Machine-learning estimates, not calculations

β′-TaRu(110)/rhombohedral TiNb₃O₆(101̄1) stack; estimated r2SCAN+rVV10 (remark: this method failed a lab check: work of separation); interface separation energy 2.08 J/m²
tetragonal Ba₂Nb₅O₉(001)/orthorhombic YSi(001) stack; estimated r2SCAN+rVV10; interface separation energy 1.48 J/m²
trigonal SrMg₂Sb₂(0001)/orthorhombic Pb₂OClF(010) stack; estimated r2SCAN+rVV10; interface separation energy 0.38 J/m²
R-3 CaSnF6(11-20) on Fm-3m CaO(100); estimated r2SCAN+rVV10; interface separation energy 0.61 J/m²